- TaS₂/ML PtTe₂ junction: ML-r2SCAN+rVV10 with HSE06 band edges (remark: this method failed a lab check) electron barrier 1.05 eV